Estimated by a model fitted to DFT

When a single N atom replacing O with an interstitial Ni atom as its nearest neighbour in polar orthorhombic HfO2 is calculated with ML-estimated HSE06 (remark: shallow levels aren't counted), the (+3/+2) level measured from the valence band maximum is 1.62 eV.